Compound  Symmetry  Method  Shear modulus [GPa]
monoclinic PtS$_{2}$SeSi  No. 12  ML-r2SCAN+rVV10  14.1
Cr3CuGe3Pd2  R-3  ML-r2SCAN  43.8